Compound  Symmetry  Case  Functional  Remark  Result
PbTc3S4  #2  -  ML-r²SCAN  -  isotopically pure average lattice thermal conductivity at 300 K (r2SCAN, BTE) 1.66 W/(m K)
Ba2GeP2  #14  V_P defect  ML-HSE06  further charges may be stable  (−1/0) CTL above the VBM 0.83 eV
yttrium oxyfluoride (0001) (rhombohedral oxyfluoride type)/silver(111) interface  -  -  ML-r²SCAN+rVV10 with HSE06 band edges  -  electron Schottky barrier 3.15 eV
MnV2O6  C2/m  (20-1) surface  ML-r²SCAN  -  γ_surf 0.62 J/m^2